trigonal sodium niobium sulfide (Na3NbS4) (#152) by ML-r²SCAN => shear modulus 10 GPa
monoclinic nickel chromium sulfide (NiCr2S4) (#12) by ML-r²SCAN (remark: without LO-TO splitting) => highest zone-center phonon 378 cm⁻¹
monolayer SnS2 on Fe(110) by ML-r2SCAN+rVV10 => unrelaxed work of separation 5.8 J/m²
monoclinic iron selenide (Fe2Se3) (#9), Zn substituting for Fe (Zn_Fe) by ML-r2SCAN with HSE06 band edges (remark: further charges may be stable) => transition level above valence band (0/-1) 0.5 eV
amorphous Al91Te5Ge4 oxide by ML-r2SCAN+rVV10 (remark: a learned potential made the glass) => density 3.5 g/cm³
rhombohedral magnesium nickel tungsten oxide (Mg2NiWO6) (#146) by ML-r2SCAN+U => bulk modulus 160 GPa
a-Ga0.42Ge0.29Se0.2S0.09 by ML-r2SCAN+rVV10 (remark: a learned potential made the glass) => Young's modulus 69 GPa
a-Al0.42Si0.41Ta0.09Hf0.08O1.835 by ML-r2SCAN+rVV10 (remark: a learned potential made the glass) => formation energy -3.1 eV/atom
trigonal GeC (01-12) surface (#164) by ML-r²SCAN => surface energy 1.9 J/m²
orthorhombic magnesium cadmium tin oxide (MgCdSnO4) (#74), Al substituting for Sn (Al_Sn) by ML-r2SCAN with HSE06 band edges (remark: further charges may be stable) => transition level above valence band (0/-1) 1.3 eV
orthorhombic Y-Pd-Al-Pt compound YPd4Al6Pt2 (011) surface (#71) by ML-RPBE => adsorption energy of O by RPBE -1.4 eV
trigonal indium gallium oxide (InGa3O6) (#164) by ML-r²SCAN => electron effective mass 0.26 electron masses
K3CeP2S8 (P21/c) by ML-r2SCAN+rVV10 => formation energy -1.3 eV per atom
monoclinic Ca-Y-Au compound Ca2YAu6 (#12) by ML-r²SCAN => plasma frequency 4.3 eV
BaPdTeO6 (P312), Pr on Ba's site by ML-DD-RSH-CAM (remark: further charges may be stable; 4f levels left out) => transition level above valence band (0/-1) 3.8 eV
InAs/InAs0.1875P0.8125 on InP(001) by ML-HSE06+SOC (remark: this method failed a lab check) => electron barrier from the first layer into the second 0.4 eV